Estimates for ideal, clean interfaces

According to ML-r2SCAN+rVV10, a Ca3AsN (100)/ZrSe3 (001) stack has a work of separation W_sep of 0.97 J/m².

According to ML-r2SCAN+rVV10, the CuAu (101)/Al-terminated LiAlO2 (101) interface (remark: this method failed a lab check: a work of adhesion's change between two substrates) has a work of separation W_sep of 1.17 J/m².

According to ML-r2SCAN+rVV10, an Au (110)/Zr (0001) stack has a work of separation W_sep of 3.98 J/m².

According to ML-r2SCAN+rVV10, C2/m Ta2Te3(20-1) on Im-3m K(100) has a work of separation W_sep of 0.84 J/m².

According to ML-r2SCAN+rVV10, a Fe (100)/VIr3 (100) stack has a work of separation W_sep of 5.39 J/m².

According to ML-r2SCAN+rVV10, a LuRh2 (100)/rhombohedral LaAlO3 (01-12) stack (remark: this method failed a lab check: work of separation) has a work of separation W_sep of 2.9 J/m².

According to ML-r2SCAN+rVV10, a PdAs2 (111)/cubic CdS (111)A stack (remark: this method failed a lab check: work of separation) has a work of separation W_sep of 1.17 J/m².

At the ML-r2SCAN+rVV10 level, P4/mmm TaRu(110) on P4/nmm TaMoN(001) shows a work of separation W_sep of 2.72 J/m².

At the ML-r2SCAN+rVV10 level, a CuAl (10-1)/ScPt3 (111) stack shows a work of separation W_sep of 3.61 J/m².

At the ML-r2SCAN+rVV10 level, a LaSn3 (100)/Pt3Ge (101) stack shows a work of separation W_sep of 2.64 J/m².

At the ML-r2SCAN+rVV10 level, a NiFe2O4 (100) [spinel (110)]/Ag2SeO4 (011) stack shows a work of separation W_sep of 1.32 J/m².

At the ML-r2SCAN+rVV10 level, a RuB2 (100)/Ti (10-10) stack shows a work of separation W_sep of 6.1 J/m².